Calculated results with some random noise added

Formula, Symmetry, Case, Theory, Remark, Result
monoclinic HfO2, P21/c, Y on Hf's site next to interstitial Cu, approximate HSE06, -, binding energy (positive if they attract) (between neutral defects) 3.89 eV
silicon, -, gold in place of one silicon atom next to interstitial oxygen, approximate HSE06, -, fixed-charge binding energy (q = +1) 0.2 eV
α-Al2O3, -, Ga_Al substitution beside Ca substituting for Al, approximate HSE06, -, ε(+2/+1) above the valence band maximum 0.22 eV
SiC, P63mc, "Au atom at an interstitial site in the -1 charge state, 4H", approximate r2SCAN, -, migration barrier (within the (0 0 1) plane) 1.75 eV
beta-Ga2O3, C2/m, molybdenum replacing a gallium atom, approximate HSE06, -, +3/+2 level relative to the VBM 1.67 eV
wurtzite GaN, P63mc, As substituting for N with the Fe_Ga substitutional defect as its nearest neighbour, approximate HSE06, -, equilibrium binding energy at mid-gap -0.1 eV
wurtzite AlN, -, 1NN complex of the V_N defect with substitutional Ca on the Al site, approximate HSE06, -, reaction energy gain for Ca_Al(-1) + v_N(+1) → Ca_Al–v_N(0) 1.28 eV
wurtzite ZnO, -, nearest-neighbor pair of a Na atom occupying a Zn site and N substituting for O, approximate HSE06, N_O–Na_Zn(+4) may not be converged; the host may rearrange around N_O(+3); a level of Na_Zn may be missing, binding energy (positive if they attract) (N_O(+3) + Na_Zn(-1) + 2 h⁺ → N_O–Na_Zn(+4)) 3.2 eV
monoclinic ZrO2, P21/c, F on O's site next to Sc on Zr's site, approximate HSE06, -, binding energy for F_O(+1) + Sc_Zr(-1) → F_O–Sc_Zr(0) 0.47 eV
"Hf0.5Zr0.5O2 in hafnia's polar orthorhombic form, with Hf and Zr in alternate (001) planes", -, La on Hf's site next to La on Zr's site, approximate HSE06, -, binding energy (attraction positive) for La_Hf(0) + La_Zr(0) → La_Hf–La_Zr(0) 1.12 eV